Machine-learning estimates, not calculations

estimated r2SCAN+rVV10 gives Fm-3m LiI(110) on Pbam Ca2SnO4(010) a work of separation W_sep of 1.14 J m⁻².

estimated r2SCAN+rVV10 predicts that Ce(111) on SiO2(110) (rutile structure) (remark: this method failed a lab check: a work of adhesion's change between two substrates) has a work of separation W_sep of 1.9 J m⁻².

estimated r2SCAN+rVV10 predicts that thallium (10-10)/tungsten trioxide (001) (remark: this method failed a lab check: work of separation) has a work of separation W_sep of 0.73 J m⁻².

estimated r2SCAN+rVV10 predicts that Pm-3m YPt3(100) on I41md NbAs(103) has a work of separation W_sep of 3.13 J m⁻².

estimated r2SCAN+rVV10 gives triclinic HZO (101) [baddeleyite (-101)]/TlErS2 (0001) a work of separation W_sep of 0.31 J m⁻².

estimated r2SCAN+rVV10 predicts that scandium digermanide (001)/titanium dioxide (100) (P4_2/mnm) (remark: this method failed a lab check: work of separation) has a work of separation W_sep of 0.98 J m⁻².

estimated r2SCAN+rVV10 gives potassium trisulfide (100)/VFeSb (110) a work of separation W_sep of 2.24 J m⁻².

estimated r2SCAN+rVV10 predicts that tungsten monoboride (001)/silver molybdate (110) (remark: this method failed a lab check: work of separation) has a work of separation W_sep of 1.92 J m⁻².

estimated r2SCAN+rVV10 predicts that CoAl(110) on Sc2Si2O7(110) (thortveitite structure) (remark: this method failed a lab check: a work of adhesion's change between two substrates) has a work of separation W_sep of 0.81 J m⁻².

estimated r2SCAN+rVV10 predicts that dihafnium sulfide (10-12)/tantalum phosphide (001) has a work of separation W_sep of 4.72 J m⁻².

estimated r2SCAN+rVV10 gives Pm-3m BaMoO3(111) on Fm-3m NaBr(100) (remark: this method failed a lab check: work of separation) a work of separation W_sep of 0.44 J m⁻².

estimated r2SCAN+rVV10 gives RbYS2 (0001)/aluminum phosphide (110) a work of separation W_sep of 0.22 J m⁻².

estimated r2SCAN+rVV10 predicts that V3B2 (201)/hafnium (0001) has a work of separation W_sep of 4.9 J m⁻².

estimated r2SCAN+rVV10 predicts that nickel (001)/zirconium disilicide (001) (C49 structure) (remark: this method has passed no lab check, and failed one on pairs that react) has a work of separation W_sep of 4.41 J m⁻².

estimated r2SCAN+rVV10 predicts that terbium (0001)/ytterbium (100) has a work of separation W_sep of 1.67 J m⁻².

estimated r2SCAN+rVV10 predicts that Fm-3m Ni(100) on Cc Cu2SiS3(010) (remark: this method failed a lab check: work of separation) has a work of separation W_sep of 2.82 J m⁻².